At the ML-DFT-r2SCAN level, Mg5Zn5GaGePt (C2/m) shows a hyperbolic bandwidth of 0.000 eV.
At the ML-DFT-r2SCAN level, SnZr2In (Cmcm) shows a ratio of bulk to shear moduli (K/G) of 1.99.
According to ML-r2SCAN+rVV10, Ga2Te3 (gallium(III) telluride) (I4_1md) has an effective mass of holes in the a–b plane of 0.48 m_0.
At the ML-r2SCAN+rVV10 level, KTl2As6O14F (P6/mmm) shows a F_vib including zero-point energy at 298 K of 21 meV/atom.